## Te2Mo3O15 in P21, (001) surface
ML-r²SCAN+U+rVV10 results
ionisation energy: 8.86 eV

## NaSb₀.₅Nb₀.₅O₃–Sr₀.₅Ba₀.₅TiO₃ heterointerface (substrate: CaHfO₃(001))
an ML model of a dielectric-dependent hybrid with spin–orbit coupling results
remark: this method failed a lab check
valence-band edge of NaNb₀.₅Sb₀.₅O₃ above that of Ba₀.₅Sr₀.₅TiO₃: -0.67 eV

## B4As3P in P-43m, As and B on each other's sites, charge: 0
ML-r²SCAN+rVV10 results
defect formation energy E_form of a closely spaced antisite pair: 3.28 eV

## TaTe2 in C2/m, (20-1) surface
ML-rev-vdW-DF2 results
workfunction: 4.97 eV

## Hg₂MgS₃ in Imm2, no. 44, aluminum atom occupying a magnesium lattice site (Al_{Mg})
ML-r²SCAN+rVV10 with HSE06 band edges results
remark: further charges may be stable
transition level ε(0/+) measured from the VBM: 1.53 eV

## CsYC₂O₆ in C2/c, no. 15
ML-HSE06 results
estimated bandgap: 6.11 eV

## YIrSi3 in I4mm, Ir and Si on each other's sites, charge: 0
ML-r²SCAN results
defect formation energy E_form of a closely spaced antisite pair: 1.56 eV

## ordered NiSb₀.₂₅As₀.₇₅ in P3̄m1, no. 164
ML-HSE06 results
estimated bandgap: 0.00 eV

## monoclinic As₂Te₃(201) grown on tetragonal SnO₂(110), lattice match 2
ML-r²SCAN+rVV10 with HSE06 band edges results
valence-band edge of As₂Te₃ above that of SnO₂: 2.98 eV

## MoTiMgO₆(100) surface in C2/m, no. 12
ML-r²SCAN results
ionisation energy: 8.07 eV

## ZrMnFe4O9 in Pm-3
ML-PBEsol+U, on the structure from r²SCAN+U results
electronic part of the relative permittivity (ε_el): 7.75

## In-Ti-Ge-O glass (cation ratio In:Ti:Ge = 53:40:7)
ML-r²SCAN results
remark: a learned potential made the glass
ε(0): 19.6

## β-Al₀.₅In₀.₂₅Ga₁.₂₅O₃–β-In₀.₅Al₁.₅O₃ heterointerface (substrate: β-Al₀.₇₅In₀.₅Ga₀.₇₅O₃(010))
an ML model of a dielectric-dependent hybrid with spin–orbit coupling results
remark: this method failed a lab check
valence-band edge of β-Al₀.₅In₀.₂₅Ga₁.₂₅O₃ above that of β-Al₁.₅In₀.₅O₃: 0.36 eV

## W in Im3̄m, no. 229, boron dissolved at low concentration
ML-r²SCAN results
ΔH_sol (elemental solute reference): 1.01 eV

## Zr₃Hf₄N in Pm, no. 6
ML-r²SCAN results
estimated bandgap: 0.00 eV

## HfS₂ in P3̄m1, no. 164, tantalum atom occupying a hafnium lattice site (Ta_{Hf})
ML-r²SCAN+rVV10 with HSE06 band edges results
remark: further charges may be stable
transition level ε(0/+) measured from the VBM: 1.33 eV

## YTl₂Sb₄O₁₂Cl in P3̄1c, no. 163
ML-r²SCAN+rVV10 results
m_e*: 0.56 m_e

## glassy iron-cobalt-germanium-boron (63 at.% Fe, 17 at.% Co, 12 at.% Ge and 8 at.% B)
ML-r²SCAN results
remark: a learned potential made the glass
ρ: 7.78 g/cm^3

## PbSn₀.₂₅Hf₀.₇₅O₃–YScO₃ heterointerface (substrate: KTaO₃(001))
an ML model of a dielectric-dependent hybrid with spin–orbit coupling results
remark: this method failed a lab check
valence-band edge of PbHf₀.₇₅Sn₀.₂₅O₃ above that of YScO₃: 0.59 eV

## orthorhombic GaO₂H(100) grown on cubic Si(110), lattice match 3
ML-r²SCAN+rVV10 with HSE06 band edges results
valence-band edge of GaO₂H above that of Si: -3.97 eV

## germanium-antimony-tellurium glass (27 at.% Ge, 26 at.% Sb and 47 at.% Te)
ML-HSE06 results
remark: a learned potential made the glass
estimated E_g excluding tail states: 1.18 eV

## InSc₂N in P6₃/mmc, no. 194, neutral indium vacancy defect (v_{In}), In-rich limit
ML-r²SCAN results
formation energy: 2.21 eV

## Cd2GeTe4 in P-42m, (100) surface
ML-r²SCAN+rVV10 results
ionisation energy: 5.23 eV

## Li2OsBr6 in P-31m, neutral Li vacancy, Li-rich
ML-r²SCAN+rVV10 results
formation energy: 3.34 eV